Values estimated by a neural network for known or invented materials (not first-principles results)

crystal  symmetry  case  functional  result
monoclinic IrCoSc4  C2/c  -  ML-r2SCAN  reflectance (650 nm) 49.9 %
orthorhombic NiSc3Si3  Pnma  -  ML-r2SCAN  largest atomic moment 0.122 μB
monoclinic P2SnF8  C2/m  -  ML-r²SCAN+U  elastic constant (C33) 42 GPa
tetragonal MgCs3F5  I4/mcm  -  ML-r²SCAN shifted to the HSE06 gap  onset of direct absorption at 1 per μm 7.77 eV
monoclinic BiCuRbSe3  P21/m  -  ML-r²SCAN+rVV10  rms Fermi velocity 2.77 ×10⁵ m/s
orthorhombic AgRh5Sc6  Immm  -  ML-r2SCAN  elastic constant (C66) 45.9 GPa
monoclinic Al2Te2Se  Cc  -  ML-r²SCAN+rVV10  elastic constant (C66) 17.8 GPa
tetragonal PtAuSc2C  P4/mmm  -  ML-r2SCAN  reflectance (633 nm) 46.4 %
triclinic Al2MgSeS3  P1  -  ML-r2SCAN  electronic polarisability 20.8 Å³ per formula unit
rhombohedral CeSrAsP  R3m  -  ML-r²SCAN+rVV10  elastic constant (C11) 113 GPa
hexagonal RhInO2  P63/mmc  -  ML-r2SCAN  lowest plasma frequency 1.93 eV
tetragonal Al2IrRh  P4/mmm  -  ML-r2SCAN  Debye temperature of the mean phonon frequency 452 K
triclinic PtNiLu6  P-1  -  ML-r2SCAN  cohesive energy 5.03 eV/atom
orthorhombic PtSn4Ag2LaCa5  Pnma  -  ML-r2SCAN  absorption of a small sphere in water (700 to 1350 nm) 5.33 μm²/μm³
rhombohedral Bi16AcGd15O48  R3  -  ML-r2SCAN  cohesive energy 5.46 eV/atom
hexagonal SbSiO3F  P-62c  (10-10) surface plane  ML-r2SCAN  filled surface states above valence top 0.324 eV